Surrogate-model predictions for materials that may not exist (not first-principles results):

formula	symmetry	theory	reflectivity at 650 nm [%]
HfZrPd3	Cmcm	ML-r²SCAN	43.2
Pt₂CuB	Pnma, orthorhombic	ML-r²SCAN	57.4
Co5PtP8	F-43m	ML-r²SCAN	45.5
Mn₂Pt₂Ge	C2/c, monoclinic	ML-r²SCAN	53.6
NbRuRhIr	Pmmm, orthorhombic	ML-r²SCAN	60.6
Mg₂CuV	Cmcm, orthorhombic	ML-r²SCAN	63.3
Pt₃Pb₂	Pnma, orthorhombic	ML-r²SCAN	61.1
Sc2TaOs5B2	P4/mbm	ML-r²SCAN	42.0
ZrPtCuAl	F4̄3m, cubic	ML-r²SCAN	52.3
Ca12Al10Zn2Fe	I-4m2	ML-r²SCAN	58.9
ZrOsB	Pmma, orthorhombic	ML-r²SCAN	50.1
TiNb₃Ga₂C₂	P3m1, trigonal	ML-r²SCAN	48.4
PtCoSn	P6̄2m, hexagonal	ML-r²SCAN	58.1
Ta₂VCr₃	R3̄m, rhombohedral	ML-r²SCAN	63.4
Sr3IrZn3	Cmcm	ML-r²SCAN	56.4
Sc₆IrCu₂	Immm, orthorhombic	ML-r²SCAN	55.9
MgHg2P2	P-3m1	ML-r²SCAN	40.2
Sr₄Al₁₅Fe₉Co₃	P4̄3m, cubic	ML-r²SCAN	52.2
LaAc₃	P6₃/mmc, hexagonal	ML-r²SCAN	66.0
AlV₆Cu₂Te₂As₃	I4/mmm, tetragonal	ML-r²SCAN	44.7
La2CsZn4Ge3	P-4m2	ML-r²SCAN	50.0
La₂CuIn	Fm3̄m, cubic	ML-r²SCAN	54.3
Ca₆CoCuSn₆	C2/m, monoclinic	ML-r²SCAN	50.0
Ca₃Au₉In₂	Immm, orthorhombic	ML-r²SCAN	72.7